Surrogate-model predictions

At the ML-predicted HSE06 hybrid DFT level, P on O's site next to a vacancy of O in β-Ga2O3 (C2/m) (remark: shallow levels aren't counted) shows a (+/-) transition level above the valence band of 3.36 eV.
At the estimated HSE06 hybrid DFT level, Ga on Mo's site next to interstitial K in 2H-MoS2 (P63/mmc) (remark: shallow levels aren't counted) shows a (0/-) acceptor level above the valence band of 0.2 eV.
At the surrogate HSE06 hybrid DFT level, a Si dopant on a Ga site complexed with a N vacancy in GaN (remark: shallow levels aren't counted) shows a (2+/+) double donor level above the valence band of 2.43 eV.
According to ML-HSE06 hybrid DFT, a F dopant on an O site complexed with a Te dopant on an O site in theta-Al$_{2}$O$_{3}$ (remark: shallow levels aren't counted) has a (3+/2+) triple donor level above the valence band of 1.03 eV.
According to surrogate HSE06 hybrid DFT, a W dopant on a Sr site complexed with a Ti vacancy in tetragonal SrTiO$_{3}$ (remark: shallow levels aren't counted) has a (0/-) acceptor level above the valence band of 2.09 eV.
According to surrogate HSE06 hybrid DFT, C on Si's site next to Ca on Si's site in β-Si3N4 (P63/m) (remark: shallow levels aren't counted) has a (2-/4-) transition level above the valence band of 5.1 eV.
According to ML-HSE06 hybrid DFT, a Fe dopant on a Si site complexed with a Nb dopant on a Si site in alpha-quartz SiO$_{2}$ (remark: shallow levels aren't counted) has a (0/-) acceptor level above the valence band of 5.45 eV.
At the estimated HSE06 hybrid DFT level, Br on O's site next to interstitial H in rutile TiO2 (P42/mnm) (remark: shallow levels aren't counted) shows a (4+/2+) transition level above the valence band of 0.43 eV.
According to estimated HSE06 hybrid DFT, interstitial Fe next to interstitial Li in monoclinic ZrO2 (P21/c) (remark: shallow levels aren't counted) has a (4+/3+) transition level above the valence band of 1.44 eV.
At the ML-estimated HSE06 hybrid DFT level, a N dopant on an O site complexed with Cr at an interstitial site in polar orthorhombic HfO$_{2}$ (Pca2$_{1}$) (remark: shallow levels aren't counted) shows a (3+/2+) triple donor level above the valence band of 1.75 eV.
At the estimated HSE06 hybrid DFT level, a P dopant on a Si site complexed with a Pt dopant on a Si site in zincblende SiC (remark: shallow levels aren't counted) shows a (+/0) donor level above the valence band of 0.71 eV.
According to estimated HSE06 hybrid DFT, a substitutional Pd atom complexed with Ni at an interstitial site in Si (remark: shallow levels aren't counted) has a (+/0) donor level above the valence band of 0.27 eV.
According to ML-HSE06 hybrid DFT, a Be dopant on a B site complexed with a Sr dopant on a B site in cubic BAs (remark: shallow levels aren't counted) has a (-/2-) double acceptor level above the valence band of 1.37 eV.
According to surrogate HSE06 hybrid DFT, a C dopant on an O site complexed with a F dopant on an O site in hexagonal GeO$_{2}$ (remark: shallow levels aren't counted) has a (0/-) acceptor level above the valence band of 3.6 eV.
At the ML-HSE06 hybrid DFT level, a Sn dopant on an Al site complexed with Cr at an interstitial site in AlN (remark: shallow levels aren't counted) shows a (+/0) donor level above the valence band of 4.03 eV.
According to ML-HSE06 hybrid DFT, a Mg dopant on a Hf site complexed with a Si interstitial in zircon-type HfSiO$_{4}$ (remark: shallow levels aren't counted) has a (0/2-) transition level above the valence band of 5.78 eV.